Estimates from a network trained on simulations for possibly hypothetical materials (not first-principles results):

Crystal  Symmetry  Theory  Remark  Result
Sr3IrS5  P63/mcm, no. 193  ML-r2SCAN+rVV10  -  logarithmic derivative of the magnetic moment with respect to volume 0.66
Ru2B3 on top of c-BN(001)  -  ML-r2SCAN with HSE06 band edges  this method failed a lab check  barrier height ΦBp 2.79 eV
Nb6CuMo3Rh2W4  Cmmm  ML-DFT (r2SCAN)  -  ρ·λ 14.7 ×10⁻¹⁶ Ω m²
CsSiH3  C2/m, no. 12  ML-r2SCAN shifted to the HSE06 gap  -  direct-transition absorption coefficient α(589 nm) 0.0 per μm
CsNdTe2  R-3m, no. 166  ML-r2SCAN+rVV10  -  zero-point energy 15.5 meV atom⁻¹
Ca4La2Ti3Nb2O18  R-3m  ML-DFT (r2SCAN)  -  conduction-band effective mass parallel to the ab plane 1.14 m_e
Tl2NaInF6  R-3m, no. 166  ML-r2SCAN shifted to the HSE06 gap  -  Abbe number 36.2
B-ended Mo2B(001)–Al(111) interface  -  ML-r2SCAN+rVV10  this method failed a lab check  contact angle (CA) 0 degrees
Sr2CuZn2  C2/m, no. 12  ML-DFT (r2SCAN)  -  CIELAB lightness L* 85.2
CsAg2YbBr6  R3, no. 146  ML-r2SCAN+rVV10 shifted to the HSE06 gap  -  refractive index n in the crystallographic c direction at λ = 589 nm 1.89
Mn4Fe3  R-3, no. 148  ML-DFT (r2SCAN)  -  logarithmic derivative of the magnetic moment with respect to volume 0.78
F-43m CuBr(110)/Cmc21 Bi2SiO5(110), lattice match 2  -  ML-r2SCAN+rVV10 with HSE06 band edges  -  conduction band offset ΔEc (positive if lower in the substrate) 0.20 eV
Ho2Rh2Ir5  R-3m  ML-DFT (r2SCAN)  -  product of bulk resistivity and mean free path (ρ0λ) along the optimal axis 12.1 ×10⁻¹⁶ Ω m²
Mo0.51B0.34Al0.15 amorphous alloy  -  ML-DFT (r2SCAN)  a learned potential made the glass  mean number of nearest neighbours 11.5
C16H13FO2S  P-1, no. 2  ML-r2SCAN+rVV10  -  hole mass parallel to the c-axis 5.2 m_e
Fr2CoSn2  Cmcm  ML-r2SCAN with spin–orbit coupling  -  spin-splitting coefficient αCB 0.0000 eV Å